{"compound": "orthorhombic Nb-Zn-In compound Nb₆ZnIn", "space_group": "Cmmm", "method": "ML-r²SCAN", "incompressibility [GPa]": 160}
{"compound": "monoclinic Co-Ni-Hf compound Co₇Ni₂Hf", "space_group": "P2/m", "method": "ML-r²SCAN", "incompressibility [GPa]": 197}
{"compound": "cubic yttrium gallium oxide (Y₃Ga₅O₁₂)", "space_group": "Ia3̄d", "method": "ML-r²SCAN", "incompressibility [GPa]": 176}
{"compound": "orthorhombic La-Ru-Sn compound LaRuSn₂", "space_group": "Cmcm", "method": "ML-r²SCAN", "incompressibility [GPa]": 89}
{"compound": "Sr3Th3NpN8", "space_group": "R-3m", "method": "ML-r²SCAN", "incompressibility [GPa]": 115}
{"compound": "rhombohedral Re₂GaSr₄Si₃C₄", "space_group": "R3̄m", "method": "ML-r²SCAN", "incompressibility [GPa]": 88}
{"compound": "cubic zirconium magnesium oxide (Zr₂Mg₂O)", "space_group": "Fd3̄m", "method": "ML-r2SCAN+rVV10", "incompressibility [GPa]": 100}
{"compound": "monoclinic CuBiCl₂F₂", "space_group": "C2/c", "method": "ML-r²SCAN", "incompressibility [GPa]": 29.8}
{"compound": "Zr4GeTa2O14", "space_group": "C2/c", "method": "ML-r²SCAN", "incompressibility [GPa]": 157}
{"compound": "cubic nickel technetium oxide (Ni₄Tc₂O)", "space_group": "Fd3̄m", "method": "ML-r²SCAN", "incompressibility [GPa]": 249}
{"compound": "tetragonal Sr-Ca-Mg compound Sr₄Ca₄Mg", "space_group": "P4̄m2", "method": "ML-r²SCAN", "incompressibility [GPa]": 15.4}
{"compound": "BaCaSi4O10", "space_group": "P4/ncc", "method": "ML-r²SCAN", "incompressibility [GPa]": 83}